Values estimated by a neural network (not calculations):

BaPdF4 in Pbcn / ML-hybrid DFT (HSE06) / estimated band gap: 3.67 eV
Cs2HgCl2F2 in P2_1/c / ML-DD-RSH-CAM with spin-orbit coupling / estimated band gap: 6.46 eV